# ML estimates for materials that may not exist

[ML-r2SCAN] Ca2ZnBiSb [Cmc21], at 300 K: lattice thermal conductivity without isotope scattering = 1.19 W m⁻¹ K⁻¹
[ML-r2SCAN] SrCaMgH6 [I-42m], at 300 K: lattice thermal conductivity without isotope scattering = 6.1 W m⁻¹ K⁻¹
[ML-r2SCAN] Sr₂MgZrS₅ [Cmc2₁, no. 36], temperature: 300: isotopically pure average lattice thermal conductivity at 300 K (r2SCAN, BTE) = 1.47 W m⁻¹ K⁻¹
[ML-r²SCAN+rVV10] Na6CoSe4 [P63mc], at 300 K: lattice thermal conductivity without isotope scattering = 1.16 W m⁻¹ K⁻¹
[ML-r²SCAN+rVV10] Ca₂In₂S₅ [P3̄m1, no. 164]: isotopically pure average lattice thermal conductivity at 300 K (r2SCAN, BTE) = 7.6 W m⁻¹ K⁻¹
[ML-r²SCAN+U] Cr(BF4)F2 [P-42m], at 300 K: lattice thermal conductivity without isotope scattering = 5.6 W m⁻¹ K⁻¹
[ML-r2SCAN] H₃C₃NO [P1̄, no. 2], T = 300 K: lattice thermal conductivity without isotope scattering = 2.34 W m⁻¹ K⁻¹
[ML-r2SCAN] CaCd₄O₅ [I4/m, no. 87]: isotopically pure average lattice thermal conductivity at 300 K (r2SCAN, BTE) = 7.3 W m⁻¹ K⁻¹
[ML-r2SCAN] In₄SbAs₃Se₁₂ [P2₁/c, no. 14], T = 300 K: lattice thermal conductivity without isotope scattering = 0.65 W m⁻¹ K⁻¹
[ML-r2SCAN] Al₁₀Si₅Te₃O₂ [I4̄2d, no. 122]: isotopically pure average lattice thermal conductivity at 300 K (r2SCAN, BTE) = 8.3 W m⁻¹ K⁻¹
[ML-r²SCAN+U] Mo₃O₈ [P2₁/m, no. 11], T = 300 K: lattice thermal conductivity without isotope scattering = 6.8 W m⁻¹ K⁻¹
[ML-r²SCAN+rVV10] MgY₂Se₄ [P6/mmm, no. 191], T = 300 K: lattice thermal conductivity without isotope scattering = 4.1 W m⁻¹ K⁻¹
[ML-r2SCAN] Ra₃CaO₄ [Imm2, no. 44]: isotopically pure average lattice thermal conductivity at 300 K (r2SCAN, BTE) = 2.22 W m⁻¹ K⁻¹
[ML-r²SCAN+rVV10] RbLiSe [P4/nmm], at 300 K: lattice thermal conductivity without isotope scattering = 2.58 W m⁻¹ K⁻¹
[ML-r²SCAN+rVV10] KCuGeS3 [Pmn21], at 300 K: lattice thermal conductivity without isotope scattering = 1.33 W m⁻¹ K⁻¹
[ML-r2SCAN] NaAgF₂ [P3m1, no. 156], temperature: 300: isotopically pure average lattice thermal conductivity at 300 K (r2SCAN, BTE) = 1.93 W m⁻¹ K⁻¹
[ML-r2SCAN] RbLi(NO3)2 [P212121]: isotopically pure average lattice thermal conductivity at 300 K (r2SCAN, BTE) = 0.62 W m⁻¹ K⁻¹
[ML-r2SCAN] Fe₃Se₄ [I4₁, no. 80], temperature: 300: isotopically pure average lattice thermal conductivity at 300 K (r2SCAN, BTE) = 2.21 W m⁻¹ K⁻¹
[ML-r2SCAN] YInSi₂O₆ [P4₂/mnm, no. 136], T = 300 K: lattice thermal conductivity without isotope scattering = 1.91 W m⁻¹ K⁻¹
[ML-r2SCAN] LiCaAlH6 [P-31c], at 300 K: lattice thermal conductivity without isotope scattering = 8.3 W m⁻¹ K⁻¹
[ML-r2SCAN] Li₂Ti₆O₁₃ [C2/m, no. 12]: isotopically pure average lattice thermal conductivity at 300 K (r2SCAN, BTE) = 4.9 W m⁻¹ K⁻¹
[ML-r²SCAN+U] CaGe4S3O8 [I41/amd], at 300 K: lattice thermal conductivity without isotope scattering = 1.55 W m⁻¹ K⁻¹
[ML-r2SCAN] La₂O₂(CN₂) [P3̄m1, no. 164], T = 300 K: lattice thermal conductivity without isotope scattering = 6.9 W m⁻¹ K⁻¹
[ML-r²SCAN+U] AcCo₂BP₂O₁₀ [P2₁/m, no. 11], T = 300 K: lattice thermal conductivity without isotope scattering = 3.16 W m⁻¹ K⁻¹
[ML-r²SCAN+rVV10] Ba₆MnSn₂Te₉ [Pbam, no. 55], T = 300 K: lattice thermal conductivity without isotope scattering = 0.80 W m⁻¹ K⁻¹
[ML-r²SCAN+rVV10] MgTe₂Ge₂ [P3̄m1, no. 164]: isotopically pure average lattice thermal conductivity at 300 K (r2SCAN, BTE) = 2.47 W m⁻¹ K⁻¹
[ML-r2SCAN] BaNd2BeO5 [P21/c]: isotopically pure average lattice thermal conductivity at 300 K (r2SCAN, BTE) = 2.52 W m⁻¹ K⁻¹
[ML-r²SCAN+rVV10] SrB₂Te₄ [I422, no. 97], T = 300 K: lattice thermal conductivity without isotope scattering = 1.60 W m⁻¹ K⁻¹
[ML-r²SCAN+rVV10] Zn₂SiSe₄ [I4̄2m, no. 121], T = 300 K: lattice thermal conductivity without isotope scattering = 8.2 W m⁻¹ K⁻¹
[ML-r2SCAN] MgZn₂P₂ [P4̄m2, no. 115]: isotopically pure average lattice thermal conductivity at 300 K (r2SCAN, BTE) = 2.74 W m⁻¹ K⁻¹
[ML-r2SCAN] Sc₂Al₄O₉ [P3̄c1, no. 165]: isotopically pure average lattice thermal conductivity at 300 K (r2SCAN, BTE) = 13.3 W m⁻¹ K⁻¹
[ML-r2SCAN] CdBeSe2 [I-42d]: isotopically pure average lattice thermal conductivity at 300 K (r2SCAN, BTE) = 7.6 W m⁻¹ K⁻¹